* amorphous As59Ga27Zn14 oxide: ML-r²SCAN (remark: a learned potential made the glass) low-frequency dielectric constant 9.1
* amorphous Mo79B21 oxynitride with 16% N: ML-r²SCAN (remark: a learned potential made the glass) low-frequency dielectric constant 13.8